At the ML-DD-RSH-CAM level, a F atom occupying a Te lattice site in PbTe (lead telluride) in Fm-3m, cubic (remark: further charges may be stable) shows a transition level above valence band (+1/0) of 0.94 eV.
According to ML-r2SCAN with HSE06 band edges, interstitial O in Zn2GeO4 in Imma (remark: further charges may be stable) has a transition level above valence band (+1/0) of 0.96 eV.
According to ML-r2SCAN with HSE06 band edges, H at an interstitial site in BaPt2P3 in P2_1/c, monoclinic (remark: further charges may be stable) has a transition level above valence band (+1/0) of 0.43 eV.
According to ML-DFT-HSE06, a vacancy on the O sublattice in NdVO4 (neodymium vanadate) in C2/c, monoclinic (remark: further charges may be stable; 4f levels left out) has a transition level above valence band (+1/0) of 3.82 eV.
According to ML-r2SCAN with HSE06 band edges, a native Nd interstitial in Sr2Nd2Se5 in C2/m, monoclinic (remark: further charges may be stable; 4f levels left out) has a transition level above valence band (+1/0) of 2.28 eV.
At the ML-r2SCAN with HSE06 band edges level, a native Ba interstitial in BaCaGe in Pnma, orthorhombic (remark: further charges may be stable) shows a transition level above valence band (+1/0) of 0.65 eV.
According to ML-DD-RSH-CAM, a Pd atom occupying a Zn lattice site in RaCaZn4As4 in P2_1, monoclinic (remark: further charges may be stable) has a transition level above valence band (+1/0) of 0.04 eV.
At the ML-DFT-HSE06 level, Cl on O's site in Ca3ZrSi2O9 in P21/c (remark: further charges may be stable) shows a transition level above valence band (+1/0) of 5.25 eV.
According to ML-r2SCAN with HSE06 band edges, a H atom occupying an O lattice site in SnB4O7 (tin tetraborate) in P2/c, monoclinic (remark: further charges may be stable) has a transition level above valence band (+1/0) of 2.76 eV.
According to ML-r2SCAN with HSE06 band edges, Ga vacancy in Sr2GaNbO6 in I4/m (remark: further charges may be stable) has a transition level above valence band (+1/0) of 1.36 eV.
At the ML-DFT-HSE06 level, a Ti atom occupying an Al lattice site in AlN (aluminum nitride) in P4_12_12, tetragonal (remark: further charges may be stable) shows a transition level above valence band (+1/0) of 3.50 eV.
At the ML-DD-RSH-CAM level, a native In interstitial in InGa3Sb4 in I-42m, tetragonal (remark: further charges may be stable) shows a transition level above valence band (+1/0) of 0.70 eV.
At the ML-r2SCAN with HSE06 band edges level, interstitial Sn in Ca2SnO4 in P4122 (remark: further charges may be stable) shows a transition level above valence band (+1/0) of 3.66 eV.
According to ML-DFT-HSE06, a native O interstitial in Sr3Ti2O7 in Fmm2, orthorhombic (remark: further charges may be stable) has a transition level above valence band (+1/0) of 0.82 eV.
According to ML-r2SCAN+rVV10 with HSE06 band edges, C vacancy in C12H8N6O2S in C2/c (remark: further charges may be stable) has a transition level above valence band (+1/0) of 0.07 eV.
According to ML-r2SCAN with HSE06 band edges, a Fe atom occupying a Ga lattice site in Cu16GaB15Se32 in I-4, tetragonal (remark: further charges may be stable) has a transition level above valence band (+1/0) of 0.09 eV.